Estimates, from a fitted model

ML-estimated Debye temperature [K]:
Al5Cu2Yb4: 282
Ir0.9Sb0.8232Bi0.0168Se: 302
Os2Sb: 287
Nb0.99W0.01: 269
PbAg2: 152
Ca2MgMn2O2P2: 375
PbHf: 169
RhNaS2: 349
HfIrSn: 247
CeP3Ru: 388
Ir17S15: 303
Ni4Sb3.51Sn8.49: 248
RuYP: 367
Zn2LaH4NO3Cl2: 298
WRh: 412
Y3ZrSb5: 265
tetragonal Mn2.394Sc0.266Rh5B2 (P4/mbm): 371
Ti3Si: 436
Ca2Mg3(AsO)2: 427
orthorhombic LiGdBaTe3 (Cmcm): 180
H3Sr2PO6: 407
Fe1.04Mn1.0494Rh0.0106P0.9: 495
Mn6Zn2As3H3O17: 404
Sn4Ca: 194